In place of calculations or measurements, all entries below give a machine-learned model's estimate of what the named method would yield. Some random noise has been added.

Within the ML-estimated HSE06 approximation, the pair binding strength (energy by which the neutral pair lies below its separate neutral constituents) for the 1NN complex of H substituting for C with a single Cr interstitial in SiC (F-43m) takes the value 4.6 eV.
As for one Au atom in place of a host Ga atom and Bi substituting for Sb side by side in GaSb (F-43m), the binding energy (energy released when two neutral defects form a neutral pair) with ML-estimated HSE06 comes out at about 0.4 eV.
Based on ML-estimated HSE06, the defect-pair binding energy (all species neutral, positive for attraction) for a defect pair in rutile GeO2 with interstitial Ag next to Co at a site normally held by Ge is estimated at about 3.06 eV.
For the pair binding strength (energy by which the neutral pair lies below its separate neutral constituents) of the nearest-neighbour configuration of a single Co interstitial and substitutional La on the B site in zinc-blende BAs, ML-estimated HSE06 yields 0.8 eV.
The neutral complex binding energy for the nearest-neighbour pair of substitutional P on the Hf site and the vanadium interstitial in polar orthorhombic HfO2, according to ML-estimated HSE06, is 3.9 eV.
Result for Sn occupying one C site paired with one Al atom in an interstitial position at nearest-neighbour distance in C, ML-estimated HSE06 level, binding energy (energy released when two neutral defects form a neutral pair): -0.2 eV.
For a system consisting of the N_O substitutional defect and the V_O defect side by side in CeO2, the ML-estimated HSE06 binding energy (energy released when two neutral defects form a neutral pair) is about 1.93 eV.
The value we adopt for the ML-estimated HSE06 binding energy (energy released when two neutral defects form a neutral pair) of the 1NN complex of an interstitial C atom with Te substituting for S in ZnS is 0.7 eV.
[ML-estimated HSE06] The defect-pair binding energy for the nearest-neighbour configuration of the Bi-on-As substitution and H at an interstitial site in AlAs (F-43m) (remark: all defects neutral) is about 0.7 eV.
The ML-estimated HSE06 value of the binding energy for the 1NN complex of Bi at a site normally held by O with the Pd_Al substitutional defect in rhombohedral LaAlO3 (remark: all defects neutral) is about 1.1 eV.
Result for Ge substituting for W directly beside one Nb atom in place of a host W atom in bulk 2H-WSe2, ML-estimated HSE06 level, defect binding energy (pair and separate parts all uncharged, positive means bound): 0.3 eV.
For substitutional S on the N site and interstitial Ta side by side in AlN, the defect binding energy (pair and separate parts all uncharged, positive means bound) expected from ML-estimated HSE06 is about 0.0 eV.
Question: For the nearest-neighbour pair of interstitial Ti and interstitial Cr in SnO2, what is the pair binding energy (neutral charge states, negative if unbound) in ML-estimated HSE06? Answer: about 0.54 eV.
The ML-estimated HSE06 result for the defect binding energy (pair and separate parts all uncharged, positive means bound) of the 1NN complex of one vanadium atom in place of a host Sn atom with substitutional Ge on the Sn site in litharge-type SnO is about -0.03 eV.
What does ML-estimated HSE06 give for the defect-pair binding energy (all species neutral, positive for attraction) of Pd on the Cu sublattice paired with substitutional Br on the O site at nearest-neighbour distance in Cu2O? about 0.35 eV.
According to ML-estimated HSE06, the binding energy (energy released when two neutral defects form a neutral pair) for the Co interstitial adjacent to F substituting for S in bulk 2H-MoS2 equals about 0.5 eV.
